Provenance: each value below was estimated by a machine-learned model emulating the named method, and none was calculated or measured. Some random noise has been added.

Q: What is the ML-r2SCAN+rVV10 relaxed work of separation for an overlayer of ruthenium aluminide (110) on Mg-terminated potassium magnesium fluoride (001) with S impurities at 7.4e14 cm⁻² at the buried interface (remark: this method failed a lab check: a work of adhesion's change between two substrates)? A: 0.5 J m-2.
Within the ML-HSE06 hybrid DFT approximation, the total binding energy (neutral cluster relative to all its separate neutral parts, positive if bound) for a complex of one vacancy and one Te and three Zn on adjoining lattice sites in diamond cubic Si (No. 227) takes the value about 8.7 eV.
The ML-HSE06 hybrid DFT result for the binding energy (positive if they attract) (between neutral defects) of Al on Ge's site next to Y on Si's site in zinc-blende SiGe (F-43m, an ordered alloy) is 0.8 eV.
In the ML-HSE06 hybrid DFT description of a Ru substitutional neighboring a Ga substitutional in cubic diamond (carbon), the pairing energy (> 0 is attractive) for neutral defects is -0.1 eV.
Result for a monovacancy with one N and two B substituted in its first shell in diamond cubic silicon, ML-HSE06 hybrid DFT level, total association energy (energy released when the vacancy and all dopants come together, all species neutral): 4.0 eV.
As for molybdenum(110) deposited over 1.3e15 B atoms per square centimetre on aluminum phosphate (10-12) (remark: this method failed a lab check: a work of adhesion's change between two substrates), the work of separation after relaxation with ML-r2SCAN+rVV10 comes out at 0.71 J m-2.
Note that the ML-r2SCAN meta-GGA interface segregation energy (referenced to the dopant inside the semiconductor, negative if the best interface site attracts it) for TaRh3 on silicon(100) with Sn on the Si sublattice at the interface (remark: an idealized interface) is -0.80 eV.
Next is the complex formed when interstitial Ti joins a complex of one vacancy and three Mg on adjoining lattice sites in germanium, where ML-HSE06 hybrid DFT puts the trap binding energy (last interstitial only, all species neutral, positive if trapped) at about 2.6 eV.
The pairing energy (energy released on pairing) for neutral defects for Mg on Si's site next to interstitial Ru in diamond cubic Si (Fd-3m), according to ML-HSE06 hybrid DFT, is 2.1 eV.
For the dopant segregation energy for one Bi atom in place of a host Si atom at the interface of silicon(100) with an overlayer of La5Si3 (remark: an idealized interface), the ML-r2SCAN meta-GGA value is -1.7 eV.
In the ML-HSE06 hybrid DFT description of an Au-for-Ge substitution neighboring a Pd-for-Ge substitution (Au_Ge–Pd_Ge) in zincblende SiGe (ordered alloy), the binding energy (positive if they attract) (between neutral defects) is 0.6 eV.
For an oxygen monovacancy adjacent to lithium in an interstitial position in α-stannous oxide (#129), we find the ML-HSE06 hybrid DFT E<sub>bind</sub> (neutral defects, energy cost of separating the pair) to be 0.6 eV.
If ML-HSE06 hybrid DFT is used for a zirconium substitutional on gallium complexed with interstitial tantalum in gallium antimonide-I, the resulting pairing energy (positive means attraction) for neutral pair from neutral constituents is 1.7 eV.
With the ML-r2SCAN meta-GGA functional, the film-substrate work of separation (including relaxation, with the impurity remaining on the surface where it is more stable) for titanium(0001) in contact with niobium monoxide (110) across an interface containing N at an areal density of 12.0 nm^-2 (remark: not checked against measurements) works out to 2.70 J m-2.
